Approximate values from a learned model for known or invented materials (not first-principles results):

Ca11Al14S32 (C2) / ML-DFT-r2SCAN / electronic contribution to the dielectric constant from r2SCAN 4.12